# Machine-learning estimates

Compound; Symmetry; Functional; Remark; Result
Nb2O5 (001)/Ca4As2O (001) interface; -; ML-r2SCAN+rVV10; this method failed a lab check; ideal work of separation 1.01 J/m²
BaC3; P-3m1; ML-r2SCAN+rVV10, quasi-harmonic to first order; -; mean linear thermal expansion coefficient at 300 K from r2SCAN 13.4 10⁻⁶/K